Machine-learning estimates, not calculations

{"formula": "low quartz (SiO2)", "case": "B substituting for Si and a single P atom replacing O side by side", "xc": "ML-predicted HSE06", "fixed-charge binding energy for B_Si(-1) + P_O(0) → B_Si–P_O(-1) [eV]": 0.9}
{"formula": "wurtzite AlN", "case": "complex formed by interstitial Cr and interstitial vanadium", "xc": "estimated DFT-HSE06", "binding energy of the complex for neutral pair from neutral constituents (isolated defects minus complex) [eV]": 1.32}
{"formula": "4H-SiC", "sg": "P63mc", "case": "Si on the C sublattice adjacent to Ge occupying one C site", "xc": "estimated HSE06", "binding energy (positive if they attract) (between neutral defects) [eV]": -0.14}
{"formula": "zinc-blende GaP", "case": "C substituting for Ga as a nearest neighbour of the Cu_Ga substitutional defect", "xc": "ML-predicted HSE06", "binding energy (attraction positive) for C_Ga(+1) + Cu_Ga(-1) → C_Ga–Cu_Ga(0) [eV]": 0.7}
{"formula": "monoclinic ZrO2", "case": "N on O's site next to Sb on Zr's site", "xc": "ML-estimated HSE06", "fixed-charge binding energy (q = -2) [eV]": -0.16}
{"formula": "zircon, ZrSiO4", "case": "P on Si's site next to S on O's site", "xc": "ML-HSE06", "binding energy (positive if they attract) (P_Si(-1) + S_O(0) → P_Si–S_O(-1)) [eV]": 0.82}
{"formula": "diamond cubic Si", "sg": "Fd-3m", "case": "P on the Si sublattice paired with a single Cr interstitial at nearest-neighbour distance", "xc": "ML-predicted HSE06", "pair binding energy (P_Si(+1) + Cr_i(0) → P_Si–Cr_i(+1)) [eV]": 0.13}
{"formula": "rhombohedral perovskite LaAlO3", "case": "Ti_La-Y_La pair", "xc": "ML-predicted HSE06", "complex binding energy with E_F at mid-gap [eV]": 0.09}